Surrogate-model predictions

With ML-predicted HSE06, we obtain for the nearest-neighbour pair of the Mg_Ga substitutional defect and one Ti atom in place of a host Ga atom in zinc-blende GaAs (F-43m) (remark: shallow levels aren't counted) a transition level above valence band (0/-1) of 0.98 eV.
Calculations on one Li atom in an interstitial position next to the O interstitial in monoclinic HfO2 with ML-HSE06 (remark: shallow levels aren't counted) yield a +1/-1 level, VBM-referenced of 2.12 eV.